Properties predicted by machine learning for materials that may not exist

[ML-r2SCAN+rVV10] amorphous Ge40Te49Se11 (remark: a learned potential made the glass): E = 24.3 GPa
[ML-r2SCAN+rVV10] glassy P0.36C0.64 (1.772 g/cc) (remark: a learned potential made the glass): E = 98 GPa
[ML-r2SCAN+rVV10] glassy B-C-N-H (26 at.% C, 19 at.% N and 7 at.% H, balance B, 2.337 g/cc) (remark: a learned potential made the glass): E = 259 GPa
[ML-r2SCAN+rVV10] amorphous Si60Ta27Ni13 oxide (remark: a learned potential made the glass): E = 69 GPa
[ML-r2SCAN+rVV10] glassy Ni0.25Si0.45H0.3 (2.169 g/cc) (remark: a learned potential made the glass): E = 98 GPa
[ML-r2SCAN+rVV10] glassy BZrAlOxNy (B:Zr:Al = 68:17:15, O:N = 50:50) (remark: a learned potential made the glass): E = 105 GPa
[ML-r2SCAN+rVV10] glassy Ge0.49Te0.13Se0.24S0.14 (remark: a learned potential made the glass): E = 30.6 GPa
[ML-r2SCAN+rVV10] glassy Ga0.84Ba0.16O1.42 (remark: a learned potential made the glass): E = 86 GPa
[ML-r²SCAN] a-Zr0.45W0.22B0.33 (remark: a learned potential made the glass; the modulus is about 15% above a fully relaxed glass's): E = 156 GPa
[ML-r²SCAN] a-Ni0.32Ta0.28Cu0.21W0.19 (remark: a learned potential made the glass; the modulus is about 15% above a fully relaxed glass's): E = 154 GPa
[ML-r2SCAN+rVV10] glassy La0.85Ca0.15O1.425 (remark: a learned potential made the glass): E = 73 GPa
[ML-r2SCAN+rVV10] glassy Si0.5Ca0.31Zr0.19O1.69 (remark: a learned potential made the glass): E = 78 GPa
[ML-r2SCAN+rVV10] glassy La0.72Ti0.19Zr0.09O1.64 (remark: a learned potential made the glass): E = 88 GPa
[ML-r2SCAN+rVV10] amorphous Pb80Nb16Al4 oxide (remark: a learned potential made the glass): E = 33.0 GPa
[ML-r2SCAN+rVV10] glassy Zr0.41Mg0.38P0.21O1.725 (remark: a learned potential made the glass): E = 110 GPa
[ML-r2SCAN+rVV10] glassy Ge0.1Sb0.05Te0.85 (remark: a learned potential made the glass): E = 19.5 GPa
[ML-r2SCAN+rVV10] glassy Sn0.45B0.3In0.13W0.12O1.905 (remark: a learned potential made the glass): E = 89 GPa
[ML-r²SCAN] glassy Mo0.53Ti0.04N0.43 (remark: a learned potential made the glass; the modulus is about 15% above a fully relaxed glass's): E = 214 GPa
[ML-r2SCAN+rVV10] glassy Ti0.59N0.41 (2.250 g/cc) (remark: a learned potential made the glass): E = 213 GPa
[ML-r²SCAN] a-W0.82La0.18 (remark: a learned potential made the glass; the modulus is about 15% above a fully relaxed glass's): E = 106 GPa
[ML-r2SCAN+rVV10] glassy Sn0.08Ge0.19Se0.73 (remark: a learned potential made the glass): E = 14.8 GPa
[ML-r2SCAN+rVV10] glassy Hf0.67Nb0.33O2.165 (remark: a learned potential made the glass): E = 123 GPa
[ML-r2SCAN+rVV10] amorphous Hf72Nb21Si7 oxynitride with 80% N (remark: a learned potential made the glass): E = 167 GPa
[ML-r2SCAN+rVV10] glassy Sn0.21Te0.33Se0.23S0.23 (remark: a learned potential made the glass): E = 20.3 GPa
[ML-r2SCAN+rVV10] glassy Si–B–N (28 at.% Si, 30 at.% B and 42 at.% N, 2.253 g/cc) (remark: a learned potential made the glass): E = 149 GPa
[ML-r2SCAN+rVV10] glassy Zn0.46In0.29Ga0.25O1.27 (remark: a learned potential made the glass): E = 100 GPa
[ML-r2SCAN+rVV10] glassy La0.47Hf0.21Ba0.2Al0.12O1.505 (remark: a learned potential made the glass): E = 76 GPa
[ML-r2SCAN+rVV10] a-Nb0.88Sb0.12 (remark: a learned potential made the glass): E = 113 GPa
[ML-r2SCAN+rVV10] glassy Sn0.65Zr0.31Zn0.04O1.96 (remark: a learned potential made the glass): E = 129 GPa
[ML-r2SCAN+rVV10] glassy AlHfSiOxNy (Al:Hf:Si = 74:13:13, O:N = 52:48) (remark: a learned potential made the glass): E = 186 GPa
[ML-r2SCAN+rVV10] glassy Ga0.06Te0.49Se0.45 (remark: a learned potential made the glass): E = 18.1 GPa
[ML-r2SCAN+rVV10] glassy Si0.53Al0.22B0.16Na0.09O1.675 (remark: a learned potential made the glass): E = 60 GPa